Predictions of a model fitted to DFT for known or invented materials (not first-principles results)

With ML-r2SCAN+rVV10, we obtain for In0.57La0.24B0.19O0.766N0.49 glass (remark: a learned potential made the glass) an energy of formation ΔEf of -1.76 eV/atom. With ML-r2SCAN, we obtain for LiBeP (No. 62) an ε(0) of 14.9.